Calculated results with some random noise added

approximate HSE06 predicts that a defect pair of tantalum incorporated on the hafnium sublattice and strontium incorporated on the hafnium sublattice in polar orthorhombic hafnium oxide in Pca2$_{1}$ (remark: some electrons of Sr_Hf–Ta_Hf(-4) may be the host's own) has a (4−/2−) charge transition level above the VBM of 5.15 eV.